Surrogate-model predictions (not calculations)

With ML-r²SCAN, we obtain for PtGaAl (F-43m, cubic) an imaginary part of the dielectric function at 633 nm of 5.1.